To the reader: each result here is what a machine-learned model estimates the named functional would give, not a calculation or measurement. Some random noise has been added.

For a system consisting of an overlayer of Co(0001) on rutile-type TiO2(101) with an amount of carbon equivalent to 1/2 ML at the buried interface (remark: not checked against measurements), the estimated DFT (r2SCAN) work of separation after relaxation is about 0.6 J/m^2.
Property: binding energy (positive if they attract) (between neutral defects); system: Cr on In's site next to vanadium on In's site in CuAu-I ordered InGaAs2 (P-4m2, an ordered alloy); estimated hybrid DFT (HSE06) value: 0.2 eV.
Next is the Nb/SiGe(100) heterointerface hosting one sodium atom in an interstitial position (remark: an idealized interface), where estimated DFT (r2SCAN) puts the segregation energy per dopant atom at -1.1 eV.
Estimated hybrid DFT (HSE06) puts the pairing energy for neutral pair from neutral constituents (positive means attraction) for the silver-gallium pair (Agᵢ–Ga_{Sc}) in C-type Sc₂O₃ at about 1.7 eV.
[estimated hybrid DFT (HSE06)] The neutral-interstitial binding energy for a single boron interstitial attached to a cluster of one Sn substituted next to a vacancy in diamond-cubic Ge (Fd-3m) is 5.0 eV.
Note that the estimated hybrid DFT (HSE06) interstitial-to-cluster binding energy for a single zinc interstitial added to a dopant-vacancy complex of composition In2V in α-Ge (remark: all defects neutral) is 3.1 eV.
For the interstitial-to-cluster binding energy for a monovacancy with four Zn substituted in its first shell in diamond cubic Si (Fd$\bar{3}$m) after capturing fluorine at an interstitial site (remark: all defects neutral), the estimated hybrid DFT (HSE06) value is 3.1 eV.
In the estimated hybrid DFT (HSE06) description of the defect in α-Ge made by adding a single iron interstitial to a dopant-vacancy complex of composition N3V, the trapping energy (energy released when the neutral cluster binds one more neutral interstitial) is 1.7 eV.
Note on the Pd_i defect in the interfacial region of a-Dy2O3/SiGe(100) (remark: an idealized interface; a learned potential made the glass): dopant segregation energy (best interface site relative to the semiconductor interior, negative if the interface is preferred) with estimated DFT (r2SCAN) is about -1.0 eV.
Estimated DFT (r2SCAN) interface segregation energy (lowest-energy interface site minus semiconductor bulk site) for an extra platinum atom between lattice sites at the plane of contact between TiNi2Ga and Si(111) (remark: an idealized interface): -1.2 eV.
Estimated DFT (r2SCAN) puts the interfacial dopant segregation energy for the indium-on-Si substitution at the boundary between SiGe(110) and a film of W (bcc) (remark: an idealized interface) at -0.6 eV.
For the defect in α-germanium made by adding a single platinum interstitial to a vacant site bordered by three Se in substitutional positions (remark: all defects neutral), the interstitial-to-cluster binding energy at the estimated hybrid DFT (HSE06) level of theory is 1.64 eV.
Evaluating the dopant segregation energy (positive if the dopant prefers the semiconductor interior to every interface site) for the aluminum interstitial at the interface that Ge(110) forms with Tl (remark: an idealized interface) with estimated DFT (r2SCAN) gives -2.1 eV.
For reference, the estimated DFT (r2SCAN) bulk-to-interface segregation energy for antimony substituting for Si located at the Si(111)/Zr boundary (remark: an idealized interface) is about -0.8 eV.
Method: estimated DFT (r2SCAN); property: segregation energy (final minus initial energy as the dopant leaves the semiconductor interior for the best interface site); structure: germanium at a site normally held by Si at the boundary between Si(100) and a film of BaGe (remark: an idealized interface); value: -0.04 eV.
In this work, the segregation energy (energy change on moving the dopant from inside the semiconductor to its most stable interface site) for interstitial manganese at the boundary between Si(111) and a film of Al (remark: an idealized interface) at the estimated DFT (r2SCAN) level is -2.6 eV.
